Learned estimates of DFT results for possibly hypothetical materials (not calculations).

When ZrNiSi [Pnma, No. 62] is calculated with ML-DFT (r2SCAN), the R(633 nm) is 52.5 %.

We ran ML-DFT (r2SCAN) on CoRh₃Zn₂ [P4/mmm, No. 123] and found that its worst-axis resistivity scaling figure of merit ρ_0 × λ is 18.5 ×10⁻¹⁶ Ω m².

We ran ML-DFT (r2SCAN) on Na5Ca3Pd [P-62m] and found that its net magnetic moment μ is 0.002 μB per atom.

We ran ML-r²SCAN+rVV10 on La₁₂Si₄Ni₃Sb₂F₃ [Pmc2₁, No. 26] and found that its ε″(633 nm) is 14.6.